At the ML-r2SCAN+rVV10 level, Zn$_2$SbN$_3$ (C2/m, monoclinic) shows a bulk modulus of 183 GPa.
According to ML-r2SCAN+rVV10, LiIrSe2 (No. 166) has a bulk modulus of 72 GPa.
At the ML-r2SCAN level, BaAl$_2$Si (R-3m, rhombohedral) shows a bulk modulus of 53 GPa.
According to ML-r2SCAN, Pb$_6$V$_4$SbTe$_{11}$S$_2$ (P-1, triclinic) has a bulk modulus of 36.5 GPa.
At the ML-r2SCAN level, InTi$_2$S$_4$ (Fd-3m, cubic) shows a bulk modulus of 80 GPa.
According to ML-r2SCAN+rVV10, Sn$_4$TeSe$_3$ (P3m1, trigonal) has a bulk modulus of 33.0 GPa.
According to ML-r2SCAN+rVV10, Lu$_5$N$_2$ (C2/c, monoclinic) has a bulk modulus of 90 GPa.
At the ML-r2SCAN+U level, Na4Ni3Sn5O16 (P1) shows a bulk modulus of 92 GPa.
According to ML-r2SCAN, ZrRhBa2 (No. 52) has a bulk modulus of 18.4 GPa.
At the ML-r2SCAN+D4 level, Ag$_{24}$Sb$_7$SiS$_{32}$ (Cm, monoclinic) shows a bulk modulus of 43.6 GPa.
At the ML-r2SCAN level, Ti$_5$FeMo$_2$Pd$_4$W$_4$ (I4mm, tetragonal) shows a bulk modulus of 206 GPa.
At the ML-r2SCAN+rVV10 level, BaLa$_2$Hf$_4$Se$_{12}$ (C2/m, monoclinic) shows a bulk modulus of 31.5 GPa.
At the ML-r2SCAN level, Y6Ga8Ag3MoRu4 (Pmmn) shows a bulk modulus of 106 GPa.
According to ML-r2SCAN, TiMnAs (P-62m) has a bulk modulus of 119 GPa.
At the ML-r2SCAN level, UC2S6 (Cm) shows a bulk modulus of 14.6 GPa.
At the ML-r2SCAN level, InGaAl2S6 (C2/c) shows a bulk modulus of 49.9 GPa.
According to ML-r2SCAN, Zr2Pt (P63/mmc) has a bulk modulus of 142 GPa.
According to ML-r2SCAN+U, SrAg$_3$Mn$_4$O$_{12}$ (Im-3, cubic) has a bulk modulus of 196 GPa.
At the ML-r2SCAN+U level, Ca$_2$MnIn$_2$V$_4$O$_{16}$ (C2/m, monoclinic) shows a bulk modulus of 99 GPa.
According to ML-r2SCAN, Lu$_6$Os$_6$Mg$_{16}$Si (R3m, rhombohedral) has a bulk modulus of 77 GPa.
According to ML-r2SCAN, Ni$_4$InC$_2$Te (P-6m2, hexagonal) has a bulk modulus of 150 GPa.
At the ML-r2SCAN level, SrFe$_2$(TeO$_3$)$_3$ (P2$_1$, monoclinic) shows a bulk modulus of 48.4 GPa.
At the ML-r2SCAN level, Tm$_3$RuZn$_2$ (P-3m1, trigonal) shows a bulk modulus of 90 GPa.
According to ML-r2SCAN+rVV10, Pb$_3$Mg$_2$S$_5$ (R-3m, rhombohedral) has a bulk modulus of 67 GPa.
At the ML-r2SCAN level, Zr$_2$CuSi$_4$ (Cmcm, orthorhombic) shows a bulk modulus of 137 GPa.
According to ML-r2SCAN, MnNiAs$_2$ (R3m, rhombohedral) has a bulk modulus of 85 GPa.
At the ML-r2SCAN level, ZrV2Ge5 (I4/mmm) shows a bulk modulus of 132 GPa.
At the ML-r2SCAN+rVV10 level, Ag$_2$HgGeS$_4$ (I-42m, tetragonal) shows a bulk modulus of 63 GPa.
At the ML-r2SCAN level, PtI$_{32}$Al$_3$N$_{36}$ (P3m1, trigonal) shows a bulk modulus of 17.2 GPa.
According to ML-r2SCAN+rVV10, K$_2$TiBr$_4$F$_2$ (C2/m, monoclinic) has a bulk modulus of 17.7 GPa.
According to ML-r2SCAN+rVV10, Bi$_7$H$_{21}$C$_{20}$S$_4$ (P-3m1, trigonal) has a bulk modulus of 39.7 GPa.
According to ML-r2SCAN, Y$_3$LuAu$_4$O$_8$ (R-3m, rhombohedral) has a bulk modulus of 122 GPa.